ML-r²SCAN predicts that a-HfSiO$_4$ with a crystalline Nb$_3$YN$_4$ overlayer (remark: a learned potential made the glass) has an unrelaxed work of adhesion of 1.38 J m-2.

ML-r²SCAN gives a-SiO$_2$ with a Nb$_3$Cu overlayer (remark: a learned potential made the glass) an unrelaxed work of adhesion of 1.50 J m-2.

ML-r²SCAN predicts that a-SiO$_2$ with a largely disordered LuY overlayer (remark: a learned potential made the glass) has an unrelaxed work of adhesion of 4.20 J m-2.

ML-r²SCAN gives a-Al$_2$O$_3$ with an Os$_3$Sr overlayer (remark: a learned potential made the glass) an unrelaxed work of adhesion of 1.76 J m-2.

ML-r²SCAN gives Ir3Sb on amorphous Al2O3 (remark: a learned potential made the glass) an unrelaxed work of adhesion of 0.44 J m-2.

ML-r²SCAN gives a-HfSiO$_4$ with an AuLa overlayer (remark: a learned potential made the glass) an unrelaxed work of adhesion of 2.05 J m-2.

ML-r²SCAN predicts that a-Al$_2$O$_3$ with a crystalline WZrN$_2$ overlayer, with 4.5 interfacial O atoms per nm² (remark: a learned potential made the glass) has an unrelaxed work of adhesion of 4.06 J m-2.

ML-r²SCAN predicts that a-SiO$_2$ with a WIn overlayer (remark: a learned potential made the glass) has an unrelaxed work of adhesion of 0.09 J m-2.

ML-r²SCAN gives a-ZrO$_2$ with a Be$_3$Pt overlayer (remark: a learned potential made the glass) an unrelaxed work of adhesion of 3.50 J m-2.

ML-r²SCAN gives a-HfSiO$_4$ with a crystalline V$_3$Sr overlayer (remark: a learned potential made the glass) an unrelaxed work of adhesion of 2.72 J m-2.

ML-r²SCAN gives a-HfSiO$_4$ with a V overlayer (remark: a learned potential made the glass) an unrelaxed work of adhesion of 2.49 J m-2.

ML-r²SCAN predicts that a-Al$_2$O$_3$ with a crystalline Al$_3$Ta overlayer, with 4.5 interfacial O atoms per nm² (remark: a learned potential made the glass) has an unrelaxed work of adhesion of 1.99 J m-2.

ML-r²SCAN gives a-HfO$_2$ with a largely disordered NiY overlayer (remark: a learned potential made the glass) an unrelaxed work of adhesion of 3.88 J m-2.

ML-r²SCAN gives a-SiO$_2$ with a ScLu overlayer (remark: a learned potential made the glass) an unrelaxed work of adhesion of 3.95 J m-2.

ML-r²SCAN predicts that a-Al$_2$O$_3$ with a crystalline AgIr overlayer, with 4.5 interfacial O atoms per nm² (remark: a learned potential made the glass) has an unrelaxed work of adhesion of 1.96 J m-2.

ML-r²SCAN predicts that crystalline V3Nb on amorphous Al2O3 (remark: a learned potential made the glass) has an unrelaxed work of adhesion of 3.62 J m-2.